formula; theory; remark; work of separation (WoS) [J/m^2]
tetragonal V5Si3(100)/hexagonal WC(10-10) interface, coincidence cell 2; ML-r2SCAN+rVV10; this method failed a lab check; 5.02
R-3m Sr3V2O8(0001) on Fm-3m TiN(100); ML-r2SCAN+rVV10; this method failed a lab check; 0.79